Estimates from a network trained on simulations for known or invented materials (not calculations):

According to ML-DFT (r2SCAN), FeTlP [P4/nmm] has an interband ε_2 at 0.75 eV of 29.0.
At the ML-DFT (r2SCAN) level, La₄Sc₅Ag₄Ge₆Pt₆ [P2₁/m] shows an absorptive part ε_2 of the interband dielectric function averaged from 800 to 2500 nm of 24.4.
According to ML-r2SCAN+U, Ni₆Mo₃P₈O₃₁ [P1̄] has an estimated volumetric deformation potential of the energy gap of -0.31 eV.
At the ML-DFT (r2SCAN) level, NiIr3Si4 [Pm] shows a 13 component of the elastic stiffness tensor in Voigt notation of 144 GPa.
At the ML-r2SCAN+U level, Li₃Fe₃NiPdF₁₆ [Cmcm] shows a K/G of 2.29.
At the ML-r2SCAN+rVV10 level, La(001) on WO3(010) (monoclinic tungsten trioxide structure) shows an equilibrium interface separation d_eq of 0.95 Å.
According to ML-DFT (r2SCAN), Ag₅HgVO₆ [P3̄1c] has a 13 component of the elastic stiffness tensor in Voigt notation of 82 GPa.
According to ML-r2SCAN+rVV10, Ra2CaTe3 [P-3m1] has an estimated volumetric deformation potential of the energy gap of 2.31 eV.